Within ML-HSE06 + spin-orbit coupling, Hg0.125Mg0.875S/Si0.125Ge0.875 on Si0.75Ge0.25(001) (remark: this method failed a lab check) is found to have a ΔEc (Si0.125Ge0.875 relative to Hg0.125Mg0.875S) of 0.10 eV.
the GaSb0.875As0.125/AlSb0.625As0.375 heterojunction on InP(001) was studied in ML-HSE06 + spin-orbit coupling (remark: this method failed a lab check), where its ΔEc (AlAs0.375Sb0.625 relative to GaAs0.125Sb0.875) equals 0.07 eV.
Within ML-HSE06 + spin-orbit coupling, the Cd0.4375Zn0.5625Se/GaSb0.375As0.625 heterojunction on InAs(001) (remark: this method failed a lab check) is found to have a ΔEc (GaAs0.625Sb0.375 relative to Zn0.5625Cd0.4375Se) of -0.09 eV.
Within ML-HSE06 + spin-orbit coupling, the AlAs/Al0.4375In0.5625P heterojunction on InP(001) (remark: this method failed a lab check) is found to have a ΔEc (In0.5625Al0.4375P relative to AlAs) of 0.06 eV.
the Si0.625Ge0.25Sn0.125/Si0.46875Ge0.46875Sn0.0625 heterojunction on InP(110) was studied in ML-HSE06 + spin-orbit coupling (remark: this method failed a lab check), where its ΔEc (Si0.46875Ge0.46875Sn0.0625 relative to Si0.625Ge0.25Sn0.125) equals -0.03 eV.
Within ML-HSE06 + spin-orbit coupling, AlP0.75Sb0.25/GaAs0.1875P0.8125 on AlAs0.375Sb0.625(001) (remark: this method failed a lab check) is found to have a ΔEc (GaAs0.1875P0.8125 relative to AlP0.75Sb0.25) of -0.04 eV.
Within ML-HSE06 + spin-orbit coupling, the Al0.25In0.75As/MgTe0.25Se0.75 heterojunction on InAs(001) (remark: this method failed a lab check) is found to have a ΔEc (MgSe0.75Te0.25 relative to In0.75Al0.25As) of 1.04 eV.
the Ga0.625Al0.375As/In0.125Ga0.875As0.8125P0.1875 heterojunction on Al0.625Ga0.375As(001) was studied in ML-HSE06 + spin-orbit coupling (remark: this method failed a lab check), where its ΔEc (In0.125Ga0.875As0.8125P0.1875 relative to Al0.375Ga0.625As) equals -0.35 eV.
the Ga0.875Al0.125Sb/GaSb heterojunction on In0.8125Ga0.1875As0.3125P0.6875(001) was studied in ML-HSE06 + spin-orbit coupling (remark: this method failed a lab check), where its ΔEc (GaSb relative to Al0.125Ga0.875Sb) equals 0.00 eV.
Zn0.25Mg0.75S0.4375Te0.5625/Zn0.5Mg0.5S0.5Se0.5 on ZnSe0.5Te0.5(001) was studied in ML-HSE06 + spin-orbit coupling (remark: this method failed a lab check), where its ΔEc (Zn0.5Mg0.5S0.5Se0.5 relative to Zn0.25Mg0.75S0.4375Te0.5625) equals -0.34 eV.
Within ML-HSE06 + spin-orbit coupling, Si0.15625Ge0.84375/Ge0.9375Sn0.0625 on Ge0.9Sn0.1(001) (remark: this method failed a lab check) is found to have a ΔEc (Ge0.9375Sn0.0625 relative to Si0.15625Ge0.84375) of -0.09 eV.
MgS0.375Se0.625/MgSe0.75Te0.25 on ZnTe(001) was studied in ML-HSE06 + spin-orbit coupling (remark: this method failed a lab check), where its ΔEc (MgSe0.75Te0.25 relative to MgS0.375Se0.625) equals 0.03 eV.